## triclinic Au3InO6 [P-1], native Au interstitial (Au_{i})
ML-HSE06 results
remark: further charges may be stable
acceptor level (0/-1) above Ev: 2.02 eV

## amorphous Si65P24Zr11 oxynitride with 44% N
ML-r2SCAN+rVV10 results
remark: a learned potential made the glass
Young's modulus: 133 GPa